Machine-learning estimates, not calculations

I4/mmm TiH2(101) on Pmn21 AgCd2GaS4(110) by ML-r2SCAN+rVV10 (remark: this method failed a lab check: work of separation) -> work of separation 0.74 J/m²
CrB-type TaB(010) on top of anti-ThCr2Si2-type La2BiO2(103) by ML-r2SCAN+rVV10 -> work of separation 2.61 J/m²
hexagonal MoN(11-20) on top of λ-NdBO3(011) by ML-r2SCAN+rVV10 (remark: this method failed a lab check: work of separation) -> work of separation 1.95 J/m²
CsCl-type YbIn(100) on top of tetragonal HfSiS(001) by ML-r2SCAN+rVV10 -> work of separation 1.37 J/m²
bcc K(111) on top of C15 MgCu2(111) by ML-r2SCAN+rVV10 -> work of separation 1.14 J/m²
CsCl-type NdCd(100) on top of hexagonal Ti2AlC(0001) by ML-r2SCAN+rVV10 -> work of separation 2.96 J/m²
hexagonal Co(0001) on top of hexagonal PtSb(10-11) by ML-r2SCAN+rVV10 -> work of separation 2.9 J/m²
β-Mo2N(001) on top of cubic V3Ge(100) by ML-r2SCAN+rVV10 -> work of separation 3.89 J/m²